Estimated by a model fitted to DFT

## AgBr(110) with a TaN(10-10) (P-62m) overlayer
surrogate r2SCAN+rVV10 results
remark: this method failed a lab check: work of separation
separation work: 2 J/m^2

## Ba4Ta2O9(10-10) with an YbPd(110) overlayer
surrogate r2SCAN+rVV10 results
remark: this method failed a lab check: work of separation
separation work: 0.9 J/m^2

## Ir(001) on a B-terminated Ta2B(001) substrate
surrogate r2SCAN+rVV10 results
remark: this method has passed no lab check, and failed one on pairs that react
ideal work of separation (W_sep): 6 J/m^2

## BaHfN2(001) with a TaMoN(001) overlayer
surrogate r2SCAN+rVV10 results
remark: this method failed a lab check: work of separation
separation work: 0.8 J/m^2

## Pd(111) on a Li2CO3(001) substrate
surrogate r2SCAN+rVV10 results
remark: this method failed a lab check: a work of adhesion's change between two substrates
ideal work of separation (W_sep): 0.6 J/m^2

## Pm-3m HoHg(111) on P63mc Ru7B3(11-20)
surrogate r2SCAN+rVV10 results
separation work: 3.8 J/m^2

## F-43m AlAs(110) on P-4m2 HgCdTe2(100) [zincblende (110)]
surrogate r2SCAN+rVV10 results
separation work: 0.6 J/m^2

## Sr2Nb5O9(001) with a Nb(100) overlayer
surrogate r2SCAN+rVV10 results
separation work: 2.4 J/m^2

## SmSI(0001) with a Ti3AlC2(0001) overlayer
surrogate r2SCAN+rVV10 results
remark: this method failed a lab check: work of separation
separation work: 1 J/m^2

## Os(0001) on a Ta3N5(110) substrate
surrogate r2SCAN+rVV10 results
remark: this method failed its lab check
ideal work of separation (W_sep): 2.2 J/m^2

## Ce(001) on SrF2(111) (fluorite structure)
surrogate r2SCAN+rVV10 results
remark: this method failed a lab check: a work of adhesion's change between two substrates
ideal work of separation (W_sep): 0.7 J/m^2

## YZn(100) with a LaGa2(0001) overlayer
surrogate r2SCAN+rVV10 results
separation work: 3.2 J/m^2